Machine-learning estimates, not calculations

Formula; Functional; Remark; Interface separation energy [J/m2]
thulium(0001) [P63/mmc]/Ca4As2O(001) [I4/mmm]; estimated r²SCAN+rVV10; this method failed a lab check: work of separation; 1.2